Output of a DFT surrogate for real and hypothetical materials:

## Pr3MgScAl4Ga3 (Cmcm)
ML-DFT (r2SCAN) results
shear modulus: 50 GPa

## Cs3CrS4 (R3m)
ML-DFT (PBEsol) results
shear modulus: 5.7 GPa

## Bi4RhAg (#97)
ML-DFT (r2SCAN) results
shear modulus: 16.6 GPa

## ScNbCoAl3 (#186)
ML-DFT (r2SCAN) results
shear modulus: 97 GPa

## H34C18BrNO12 (#2)
ML-r²SCAN+U results
shear modulus: 6.5 GPa

## NaCeMnWO6 (R3m)
ML-r²SCAN+U results
shear modulus: 55 GPa

## NbFe2Pd9 (#123)
ML-DFT (r2SCAN) results
shear modulus: 80 GPa

## ZnIr3S8 (#194)
ML-DFT (r2SCAN) results
shear modulus: 35.1 GPa

## Rh2ZnSn (#123)
ML-DFT (r2SCAN) results
shear modulus: 71 GPa

## TcTiO4 (I41md)
ML-r²SCAN+U results
shear modulus: 103 GPa

## Ni3Ga2Pt (#187)
ML-DFT (r2SCAN) results
shear modulus: 68 GPa

## Zr2Sc2Ti3MnPd12 (P1)
ML-DFT (r2SCAN) results
shear modulus: 44.6 GPa